Pcca BiGaO3(100) on P63mc CdSe(10-10) by ML-r2SCAN+rVV10 with HSE06 band edges => valence offset (film less substrate) -1.13 eV